Surrogate-model predictions

At the surrogate r2SCAN+rVV10 level, the LiCl(001)–Ga(010) interface (remark: this method failed a lab check: a work of adhesion's change between two substrates) shows an interfacial cleavage energy of 0.26 J/m^2.
At the surrogate r2SCAN+rVV10 level, KHoS$_{2}$(10$\bar{1}$1) deposited on rhombohedral Al$_{2}$O$_{3}$(11$\bar{2}$3) shows a work of separation (WoS) of 1.05 J/m^2.
At the surrogate r2SCAN+rVV10 level, Fd-3m YIr2(111) on Pbcn W2C(010) shows a work of separation (WoS) of 4.42 J/m^2.
According to surrogate r2SCAN+rVV10, Pnma Sr3SiO(100) on P42/mnm RuIn3(101) has a work of separation (WoS) of 1.65 J/m^2.
According to surrogate r2SCAN+rVV10, Ag$_{2}$BaSnS$_{4}$(010) deposited on K$_{2}$PdCl$_{4}$(100) has a work of separation (WoS) of 0.22 J/m^2.
At the surrogate r2SCAN+rVV10 level, ZrC(100) deposited on Ta$_{4}$N$_{5}$(001) shows a work of separation (WoS) of 2.53 J/m^2.
According to surrogate r2SCAN+rVV10, YSe(100) deposited on ZrAl$_{3}$(001) has a work of separation (WoS) of 1.99 J/m^2.
At the surrogate r2SCAN+rVV10 level, PdCu$_{3}$(100) deposited on PbBrF(001) (remark: this method failed a lab check: work of separation) shows a work of separation (WoS) of 0.57 J/m^2.
At the surrogate r2SCAN+rVV10 level, Bi$_{2}$Al$_{4}$O$_{9}$(010) deposited on LaTaO$_{4}$(001) shows a work of separation (WoS) of 0.96 J/m^2.
At the surrogate r2SCAN+rVV10 level, CaAg(001) deposited on Pt$_{2}$Si(100) shows a work of separation (WoS) of 2.36 J/m^2.
According to surrogate r2SCAN+rVV10, Pm-3m PrCd(111) on P6222 NbSi2(10-11) has a work of separation (WoS) of 2.73 J/m^2.
According to surrogate r2SCAN+rVV10, NbRh$_{3}$(100) deposited on PtCoO$_{2}$(0001) has a work of separation (WoS) of 6.68 J/m^2.
At the surrogate r2SCAN+rVV10 level, ThNiSn(110) deposited on PdS(110) shows a work of separation (WoS) of 2.63 J/m^2.
At the surrogate r2SCAN+rVV10 level, Fm-3m YP(100) on Pnma Ca2Ge(001) (remark: this method failed a lab check: work of separation) shows a work of separation (WoS) of 0.95 J/m^2.
At the surrogate r2SCAN+rVV10 level, NiAl(110) deposited on Mo$_{3}$Te$_{4}$(10$\bar{1}$1) shows a work of separation (WoS) of 1.07 J/m^2.
According to surrogate r2SCAN+rVV10, Cu$_{6}$Sn$_{5}$(100) deposited on LaOF(100) (remark: this method failed a lab check: work of separation) has a work of separation (WoS) of 0.83 J/m^2.
According to surrogate r2SCAN+rVV10, the V$_{2}$C(111)–Os(0001) interface (remark: this method has passed no lab check, and failed one on pairs that react) has an interfacial cleavage energy of 4.76 J/m^2.
According to surrogate r2SCAN+rVV10, the TaB(101)–Sc(0001) interface (remark: this method has passed no lab check, and failed one on pairs that react) has an interfacial cleavage energy of 3.69 J/m^2.
At the surrogate r2SCAN+rVV10 level, NbAu$_{2}$(11$\bar{2}$0) deposited on NdRhO$_{3}$(100) (remark: this method failed a lab check: work of separation) shows a work of separation (WoS) of 3.1 J/m^2.
According to surrogate r2SCAN+rVV10, TaRuSb(110) deposited on MgSe$_{2}$(100) has a work of separation (WoS) of 1.98 J/m^2.
According to surrogate r2SCAN+rVV10, Fm-3m Li3Sb(100) on Fm-3m CeO2(110) has a work of separation (WoS) of 1.81 J/m^2.
At the surrogate r2SCAN+rVV10 level, HfSi(001) deposited on In(101) shows a work of separation (WoS) of 1.7 J/m^2.
At the surrogate r2SCAN+rVV10 level, Bi$_{2}$Te$_{3}$(0001) deposited on MgCl$_{2}$(0001) shows a work of separation (WoS) of 0.18 J/m^2.
At the surrogate r2SCAN+rVV10 level, Ta(110) on B-ended TaB2(0001) (aluminium diboride structure) (remark: this method has passed no lab check, and failed one on pairs that react) shows an interfacial cleavage energy of 6.3 J/m^2.